Neural-network predictions for known or invented materials.

compound & theory & valence band discontinuity ΔE_v (positive if higher in LaOF) [eV] \\
\hline
P4/nmm LaOF (100)/Fd-3m Ge (100) heterointerface & ML-r²SCAN+rVV10 with HSE06 band edges & -3.93 \\